Surrogate-model predictions

Task: estimate the surrogate HSE06 result for an extra, interstitial F atom beside a Te_O substitution in β-Ga2O3.
Answer: binding energy (positive if they attract) (between neutral defects) 1.23 eV

Task: estimate the estimated HSE06 result for Hf on Ga's site next to interstitial H in α-GaN (remark: shallow levels aren't counted).
Answer: transition level above valence band (+2/0) 2.1 eV

Task: estimate the estimated HSE06 result for substitutional Zr on the Hf site and Ag on the Hf sublattice side by side in HfO2 (Pca21).
Answer: binding energy at E_F = mid-gap 0.1 eV

Q: What does ML-HSE06 give for the F_Te-Si_Cd complex in zinc-blende CdTe?
A: The association energy for F_Te(-1) + Si_Cd(0) → F_Te–Si_Cd(-1) is 1.12 eV.

Task: estimate the surrogate HSE06 result for the nearest-neighbour configuration of one Ta atom in place of a host Al atom and Ga at a site normally held by Al in wurtzite AlN (P63mc) (remark: shallow levels aren't counted).
Answer: ε(-1/-2) − E_V 5.46 eV

Task: estimate the ML-predicted HSE06 result for a complex of Pd substituting for Ge and substitutional Se on the Ge sublattice in zinc-blende SiGe (an ordered alloy) (remark: shallow levels aren't counted).
Answer: 0/-1 level relative to the VBM 1.07 eV

Q: What does surrogate HSE06 give for the Be_Si-Mn_i complex in 4H-SiC?
A: The Fermi-level-dependent binding energy at the valence band's top is 2.96 eV.

Q: What does estimated HSE06 give for Be occupying one Al site paired with a single N atom replacing O at nearest-neighbour distance in θ-Al2O3 (remark: shallow levels aren't counted)?
A: The (+4/+3) level measured from the valence band maximum is 0.36 eV.

Task: estimate the ML-r2SCAN result for Bi migration by the vacancy mechanism in Rh (Fm-3m) (fcc, on Rh's site, paired with a vacancy of Rh).
Answer: long-range migration barrier 2.02 eV

Task: estimate the estimated HSE06 result for the first-neighbour pair formed by a single Al atom replacing Ge and a single Be atom replacing Ge in α-quartz GeO2 (P3121).
Answer: pair binding energy at total charge -3 -1.59 eV

Q: What does ML-estimated HSE06 give for Li at an interstitial site next to Li at an interstitial site in germanium?
A: The pair binding energy for a Fermi level at the conduction band's bottom is 0 eV.

Q: What does estimated HSE06 give for a complex of calcium in place of one silicon atom and an extra, interstitial beryllium atom in Si2N2O (Cmc21)?
A: The binding energy (positive if they attract) (between neutral defects) is 7.68 eV.

Task: estimate the ML-estimated HSE06 result for Al on Y's site next to Mg on Y's site in cubic Y2O3 (Ia-3) (remark: shallow levels aren't counted).
Answer: 0/-1 thermodynamic level (from VBM) 1.28 eV

Task: estimate the ML-HSE06 result for Na occupying one C site in the first coordination shell of one Si atom in place of a host C atom in diamond (remark: shallow levels aren't counted).
Answer: energy of the +1/0 transition above the valence band top 1.42 eV

Task: estimate the ML-predicted HSE06 result for the nearest-neighbour configuration of one S atom in place of a host Si atom and F at an interstitial site in diamond cubic Si.
Answer: complex binding energy, S_Si(0) + F_i(+1) → S_Si–F_i(+1) 1.86 eV

Q: What does ML-estimated HSE06 give for a complex of F at an interstitial site and the V_O defect at nearest-neighbour separation in bixbyite In2O3 (Ia-3)?
A: The binding energy of the +1 complex is 1.51 eV.

Q: What does ML-estimated HSE06 give for Ni occupying one Zr site directly beside substitutional C on the O site in monoclinic ZrO2 (remark: shallow levels aren't counted)?
A: The -2/-4 ionization level above the VBM is 3.79 eV.

Task: estimate the surrogate HSE06 result for the Nb_Ga-Co_i pair in zinc-blende GaAs (F-43m).
Answer: energy released by the reaction Nb_Ga(+2) + Co_i(+1) → Nb_Ga–Co_i(+3) -0.58 eV

Q: What does surrogate HSE06 give for C on Si's site next to Nb on Si's site in α-quartz SiO2?
A: The Fermi-level-dependent binding energy at the conduction band's bottom is 1.28 eV.

Q: What does ML-estimated HSE06 give for a vacancy on the Ti site beside Si at a Sr site in tetragonal SrTiO3 (remark: shallow levels aren't counted)?
A: The transition level above valence band (-2/-4) is 3.28 eV.

Task: estimate the ML-predicted HSE06 result for S on Te's site next to interstitial Co in zinc-blende ZnTe.
Answer: complex binding energy, S_Te(0) + Co_i(+1) → S_Te–Co_i(+1) 0.19 eV

Task: estimate the estimated HSE06 result for Lu substituting for Cu directly beside N substituting for O in Cu2O (Pn-3m).
Answer: binding energy (positive if they attract) (Fermi level at the conduction band's bottom) 0.22 eV

Task: estimate the ML-predicted r2SCAN result for migration of interstitial Cd in MgO (Fm-3m) (rock-salt, charge +2).
Answer: diffusion barrier 1 eV

Task: estimate the ML-predicted HSE06 result for hafnium at a tungsten site paired with a Zr_W substitution in 2H-WSe2 (P63/mmc).
Answer: binding energy (positive if they attract) (Hf_W(-1) + Zr_W(-2) → Hf_W–Zr_W(-3)) -0.7 eV

Task: estimate the ML-HSE06 result for fluorine substituting for sulfur paired with a rhenium atom occupying a molybdenum site in 2H-MoS2 (remark: shallow levels aren't counted).
Answer: E_C − ε(0/-1) 0.05 eV

Q: What does ML-predicted r²SCAN give for interstitial vanadium diffusion in bixbyite Sc2O3 (charge state +2)?
A: The migration barrier is 2.31 eV.

Task: estimate the estimated r2SCAN result for interstitial Ge with charge +2 in BAs (zinc-blende).
Answer: migration barrier 2.12 eV

Q: What does ML-predicted HSE06 give for a nearest-neighbor pair of a Ti_Si substitution and La on the Si site in β-Si3N4?
A: The binding energy when E_F lies at the valence band's top is 0.54 eV.

Q: What does ML-predicted HSE06 give for a nearest-neighbor pair of K replacing a Zr atom and Ba at a Hf site in Hf0.5Zr0.5O2 in hafnia's polar orthorhombic form, with Hf and Zr in alternate (001) planes?
A: The binding energy associated with Ba_Hf(-2) + K_Zr(-3) → Ba_Hf–K_Zr(-5) is -0.3 eV.

Task: estimate the estimated HSE06 result for a complex of a Mo atom occupying a Ga site and Zn replacing a Ga atom in 3C-GaP (remark: shallow levels aren't counted).
Answer: position of the -1/-2 level above the VBM 2.13 eV

Task: estimate the estimated HSE06 result for the Hf_Sn-Mn_i pair in tetragonal SnO.
Answer: binding energy of the complex formed via Hf_Sn(0) + Mn_i(+2) → Hf_Sn–Mn_i(+2) 0.23 eV

Q: What does ML-predicted HSE06 give for P occupying one O site directly beside substitutional As on the O site in rutile SnO2 (remark: shallow levels aren't counted)?
A: The thermodynamic charge transition level (+8/+5) from the valence band is 0.17 eV.